Machine-learning estimates, not calculations

P6/mmm ThNi2(10-10) on C2/m As2Te3(001) by ML-estimated r²SCAN+rVV10 (remark: this method failed a lab check: work of separation) -> work of separation 3.3 J/m²
tetragonal CdSnP<sub>2</sub> (110)/cubic YPtSb (110) junction by ML-estimated r²SCAN+rVV10 -> work of separation 1.4 J/m²
hexagonal Pt<sub>2</sub>B (0001)/trigonal CaZn<sub>2</sub>P<sub>2</sub> (0001) junction by ML-estimated r²SCAN+rVV10 (remark: this method failed a lab check: work of separation) -> work of separation 2.4 J/m²
cubic NbIr<sub>3</sub> (100)/hexagonal Nb<sub>2</sub>AlC (0001) junction by ML-estimated r²SCAN+rVV10 -> work of separation 6.7 J/m²
Re (0001)–fluorite-structured PbF<sub>2</sub> (111) interface by ML-estimated r²SCAN+rVV10 (remark: this method failed a lab check: a work of adhesion's change between two substrates) -> work of separation 0.9 J/m²
cubic Mo<sub>3</sub>Si (110)/rhombohedral SrCN<sub>2</sub> (01-12) junction by ML-estimated r²SCAN+rVV10 (remark: this method failed a lab check: work of separation) -> work of separation 1.7 J/m²
Pmmn Cu3Ge(100) on P42/mnm IrO2(100) by ML-estimated r²SCAN+rVV10 -> work of separation 2.2 J/m²
cubic HoMg (100)/tetragonal MnIr (112) junction by ML-estimated r²SCAN+rVV10 -> work of separation 3.6 J/m²
hexagonal SrPd<sub>5</sub> (0001)/tetragonal IrO<sub>2</sub> (110) junction by ML-estimated r²SCAN+rVV10 -> work of separation 2.4 J/m²
cubic Bi<sub>2</sub>Ir<sub>2</sub>O<sub>7</sub> (110)/tetragonal AlInAs<sub>2</sub> (100) [zincblende (110)] junction by ML-estimated r²SCAN+rVV10 (remark: this method failed a lab check: work of separation) -> work of separation 1.9 J/m²
cubic Cu (111)/rhombohedral LiPb (01-12) junction by ML-estimated r²SCAN+rVV10 -> work of separation 1.8 J/m²
cubic FeNi<sub>3</sub> (110)/orthorhombic SiB<sub>3</sub> (010) junction by ML-estimated r²SCAN+rVV10 (remark: this method failed a lab check: work of separation) -> work of separation 3.9 J/m²